Calculated results with some random noise added

| Compound | Symmetry | System | Theory | Remark | Rate-limiting migration barrier (in all three dimensions) [eV] |
|---|---|---|---|---|---|
| MgO | Fm-3m | migration of interstitial La, rock-salt, charge +3 | approximate HSE06 | In r2SCAN a form with the displaced host atom further from the guest, or the host further rearranged, lies up to 0.9 eV below the lowest compact form; The r2SCAN search in 128 sites also met a path whose top is at only about 2.7 eV | 4.53 |